Output of a DFT surrogate for real and hypothetical materials (not simulated directly):

1. amorphous Mg56Si31Y13 oxide: an ML model of a learned potential density 3.21 g/cm^3
2. TiS3(001) [P2_1/m]/CdS(110) [F-43m]: ML-r2SCAN+rVV10 with HSE06 band edges band offset VBM(film) − VBM(substrate) 0.58 eV
3. Im-3m Cs(111) on Pm-3m ZrRu(111), fit 2: ML-r2SCAN+rVV10 (remark: this method failed a lab check) ideal work of separation 1.19 J/m²
4. PtBi/SiGe(100): ML-r2SCAN with HSE06 band edges (remark: this method failed a lab check) n-type Schottky barrier 0.83 eV
5. Ga3AlSb4 (P-43m), point defect Al_{Ga}, optimal growth conditions for forming the defect: ML-r2SCAN+rVV10 with HSE06 band edges (remark: further charges may be stable) energy of defect formation with the Fermi level at the gap centre 0.01 eV
6. Zr0.5Ba0.5O0.913N0.391 glass: ML-r2SCAN with HSE06's shift (remark: a learned potential made the glass; this method failed a lab check) estimated optical band gap (Tauc) 3.23 eV
7. BaHfSe3 (Pbca), Se_{i} diffusion, path: the easiest: ML-r2SCAN+rVV10 on a learned potential's paths barrier height for migration 0.31 eV
8. SCOC (I4/mmm): ML-r2SCANh ε_inf 3.83
9. SrCl2(111) [Fm-3m]/ZnRh2O4(110) [Fd-3m], lattice match 2: ML-r2SCAN+rVV10 with HSE06 band edges band offset VBM(film) − VBM(substrate) -1.88 eV
10. Al0.39Si0.39Ta0.13Sc0.09O1.132N0.462 glass: ML-r²SCAN (remark: a learned potential made the glass) formation energy -2.45 eV per atom
11. Ca4Al2O7 (P2_1/c): ML-r²SCAN estimated band gap 4.62 eV
12. BeGeP2 (I-42d), Be migration by the vacancy mechanism, charge: 2, path: the easiest: ML-r2SCAN on a learned potential's paths barrier height for migration 2.22 eV